# Learned estimates of DFT results (not first-principles results)

[ML-r²SCAN+rVV10] Cd5Te4Se (P3m1): shear modulus = 12.9 GPa
[ML-DD-r²SCANH with spin-orbit coupling] BaSc2TeSe2S (P4/n): predicted band gap = 1.64 eV
[ML-r2SCAN] non-crystalline Si0.71B0.13Al0.08Y0.08O1.03N0.55 (remark: a learned potential made the glass): static dielectric constant = 6.57
[ML-r²SCAN, from the Fermi surface] CaPdAu6 (P4/mmm): mean plasma frequency = 5.52 eV
[ML-r2SCAN] non-crystalline Ga2O3–GeO2–SiO2 (43.9 mol% Ga2O3, 43.2 mol% GeO2, 12.9 mol% SiO2) (remark: a learned potential made the glass): static dielectric constant = 9.3
[ML-r²SCAN+U] Cr(OH)Cl2 (C2/c): shear modulus = 15.8 GPa
[ML-r2SCAN] SnNb2O6 (R3m), at 300 K: isotopically pure lattice thermal conductivity = 1.39 W/(m K)
[ML-r²SCAN+rVV10] Rb3Y3TeS8 (R-3m): predicted band gap = 1.97 eV
[ML-r²SCAN+rVV10] fcc Cu(111)/ZrSi2-type HfGe2(010) interface, fit 2 (remark: this method failed a lab check): work of separation = 2.93 J/m²
[ML-HSE06] Sm3Nb2Bi6I3O16 (P1), I on O's site (remark: further charges may be stable; 4f levels left out): transition level above valence band (+1/0) = 1.02 eV
[ML-r2SCAN] Mn2CoAl3 (P4/mmm), (Co_Al + Al_Co) defect complex, charge: 0: energy to exchange two nearby atoms = 1.42 eV
[ML-r²SCAN+rVV10] Cmcm Ta3N5(001) on P63/mmc Nb2GaC(0001) (remark: this method failed a lab check): work of separation = 3.65 J/m²
[ML-r²SCAN with HSE06 band edges] Ta5Si3 on CdZnTe2(001) (remark: this method failed a lab check): electron barrier = 0.80 eV
[ML-r²SCAN+rVV10 with HSE06 band edges] Ta(110) on LiF(110) (rock salt structure): electron barrier = 4.87 eV
[ML-PBEsol + spin-orbit coupling] MgSn (Fm-3m): phonon-limited resistivity at 300 K = 11.9 μΩ cm
[ML-r²SCAN+rVV10 with HSE06 band edges] Au(110)/single-layer α-In2Se3 (tetrahedral In down) (remark: this method failed a lab check): electron barrier = 0.31 eV
[ML-RPBE] Ag2Zn3 (C2/m), (2 0 -1) slab: adsorption energy of CH3 by RPBE = 1.24 eV
[ML-r²SCAN and r²SCAN+rVV10] CsLaSe2 (R-3m): static dielectric constant = 12.0
[ML-r2SCAN] BaSrF4 (Cmc21), (010) surface, from the bulk band edges: ionization energy = 8.12 eV
[ML-r²SCAN+rVV10] C6H2ClAg2N9 (P1): hole mass = 5.3 m_e
[ML-r²SCAN+rVV10] GeSi2N4 (P-3m1): electron effective mass = 0.47 electron masses
[ML-HSE06] amorphous As89Ti11 oxide (remark: a learned potential made the glass): predicted gap with tail states = 4.35 eV
[ML-r2SCAN] Co47PdGa16 (Fmm2): plasma frequency = 4.07 eV
[ML-r2SCAN] La2Ga6Fe3BiO18 (Pma2): formation energy = -2.22 eV per atom
[an ML model of a dielectric-dependent hybrid + spin-orbit coupling] β-Al0.25In0.25Ga1.5O3–β-AlGaO3 heterointerface (substrate: β-Al0.25In0.25Ga1.5O3(−201)) (remark: this method failed a lab check): electron barrier from the first layer into the second = 0.66 eV
[ML-r2SCAN] Ti3In (Pmmn): phonon-limited resistivity at 300 K = 84 μΩ cm
[ML-HSE06 + spin-orbit coupling] In0.0625Al0.9375As0.4375P0.5625–AlAs0.6875P0.3125 heterointerface (substrate: Ge(110)) (remark: this method failed a lab check): hole barrier from the first layer into the second = -0.05 eV
[ML-r2SCAN] TaNb4C4 (I4/m), point defect V_C^×, C-rich: formation energy = 1.48 eV
[ML-r²SCAN+rVV10] cubic BaMoO3(110)/zinc-blende BeTe(110) interface (remark: this method failed a lab check): work of separation = 1.29 J/m²
[ML-r2SCAN] KSr3Ge2Ta2O12 (P3m1): formation energy = -2.76 eV per atom
[ML-HSE06 + spin-orbit coupling] In0.5Ga0.5As/In0.0625Al0.5Ga0.4375As0.8125P0.1875 on GaAs(110) (remark: this method failed a lab check): hole barrier from the first layer into the second = 0.56 eV
[ML-r2SCAN] WNi14Al (Imma): predicted band gap = 0.00 eV